* BeGaAsTe [Pna21]: ML-HSEsol static dielectric constant 10.3
* RbNiF$_{3}$ [Pm$\bar{3}$m]: ML-r2SCAN meta-GGA static dielectric constant 5.83
* BiLaGeO5 [Pbca, No. 61]: ML-r²SCANh static dielectric constant 17.2
* K$_{2}$W$_{2}$O$_{7}$ [Pnma]: ML-r2SCAN meta-GGA static dielectric constant 23.5
* Y$_{9}$Sc$_{7}$Sn$_{2}$O$_{28}$ [R$\bar{3}$]: ML-r2SCAN meta-GGA static dielectric constant 19.5
* SnGe2O4 [P42/mbc]: ML-r2SCAN meta-GGA static dielectric constant 11.9
* Cs11SrYZr5As12 [P1]: ML-r2SCAN meta-GGA static dielectric constant 12.7
* Nb$_{2}$KrF$_{12}$ [P$\bar{1}$]: ML-r2SCAN meta-GGA static dielectric constant 5.40